crystal, space group, method, remark, result
tetragonal Pr2O2Te(103)/cubic ZnS(110) heterojunction, -, ML-r2SCAN+rVV10 with HSE06 band edges, 4f levels left out, valence offset (film less substrate) 1.31 eV
CaO6SiW, P312, ML-DFT (r2SCAN), without LO-TO splitting, top optical phonon 851 cm⁻¹